Learned estimates of DFT results (not calculations):

We ran ML-r2SCAN on Sc3RuGa2AlAs2 [Amm2] and found that its shear modulus is 66 GPa.

We ran ML-r2SCAN on PdMo [Pmma, #51] and found that its shear modulus is 105 GPa.

When Na2CuAl4Si2 [I4/mmm] is calculated with ML-r2SCAN, the shear modulus is 30.5 GPa.

When Ga$_4$Pd$_8$Ca [I4/mmm, #139] is calculated with ML-r2SCAN, the shear modulus is 43.9 GPa.

When InPtRb$_2$ [R3m, #160] is calculated with ML-r2SCAN, the shear modulus is 3.60 GPa.

When ZrV6P4 [P-6m2] is calculated with ML-r2SCAN, the shear modulus is 99 GPa.

We ran ML-r2SCAN on CaScNi2Zn2 [P-3m1] and found that its shear modulus is 26.8 GPa.

When Mg2CrV3S8 [R-3m] is calculated with ML-r2SCAN, the shear modulus is 30.0 GPa.